Surrogate-model predictions

Within surrogate r2SCAN+rVV10, the Ti2C(110)/NbSe2(0001) interface is found to have a work of separation W_sep of 2.68 J m-2. P42/mnm RuO2(110) on R3c BiAlO3(11-20) was studied in surrogate r2SCAN+rVV10 (remark: this method failed a lab check: work of separation), where its work of separation W_sep equals 1.09 J m-2. Within surrogate r2SCAN+rVV10, the ZnTe(110)/InGaSb2(100) [zincblende (110)] interface is found to have a work of separation W_sep of 0.97 J m-2. the AlTi4N3(0001)/SiC(111)B [F-43m] interface was studied in surrogate r2SCAN+rVV10 (remark: this method failed a lab check: work of separation), where its work of separation W_sep equals 6.16 J m-2. the LiPb(11-20)/Zn2SnO4(010) [spinel (110)] interface was studied in surrogate r2SCAN+rVV10 (remark: this method failed a lab check: work of separation), where its work of separation W_sep equals 1.99 J m-2. Within surrogate r2SCAN+rVV10, the W2C(101)/MgAl2C2(0001) interface (remark: this method failed a lab check: work of separation) is found to have a work of separation W_sep of 2.88 J m-2. Within surrogate r2SCAN+rVV10, the Co2FeAl(111)/WN(10-10) interface is found to have a work of separation W_sep of 3.21 J m-2. Within surrogate r2SCAN+rVV10, the TiRu(110)/PaIr3(100) interface is found to have a work of separation W_sep of 5.3 J m-2.